# Machine-learning estimates for real and hypothetical materials (not calculations)

formula, space group, theory, ρλ figure of merit along the worst transport axis [×10⁻¹⁶ Ω m²]
AuBe2, "I4/mmm, tetragonal", ML-r2SCAN meta-GGA, 11.8
Mg32Al7Zn8In, C2/c, ML-r2SCAN meta-GGA, 21.8
Mg5Au4Ga, R-3m, ML-r2SCAN meta-GGA, 11.2
La2Cu7Ga3, "P2/m, monoclinic", ML-r2SCAN meta-GGA, 16.3
HfFe3As2, "C2/m, monoclinic", ML-r2SCAN meta-GGA, 53
Sr8Ca2MgAl11Ga4Sn2, "P-6m2, hexagonal", ML-r2SCAN meta-GGA, 57
Hf4MoCu, "P-6m2, hexagonal", ML-r2SCAN meta-GGA, 23.1
LaCu5P2, "Immm, orthorhombic", ML-r2SCAN meta-GGA, 21.3
Sc5PTe5, "C2/m, monoclinic", ML-r2SCAN+rVV10, 37.5
Ca3Ag9Sn2, "Immm, orthorhombic", ML-r2SCAN meta-GGA, 24.9
Sc4Pt2Ag, "R-3m, rhombohedral", ML-r2SCAN meta-GGA, 19.2
SrZr5Au6, "Cmmm, orthorhombic", ML-r2SCAN meta-GGA, 24.8
Sc4Mn28Zn19In7Cu7Pd2, "P1, triclinic", ML-r2SCAN meta-GGA, 46.1
CaBiSnO4, "I4mm, tetragonal", ML-r2SCAN+U, 248
Sc4NbCo5, "P4/mmm, tetragonal", ML-r2SCAN meta-GGA, 43.1
LiInSn, P63mc, ML-r2SCAN meta-GGA, 125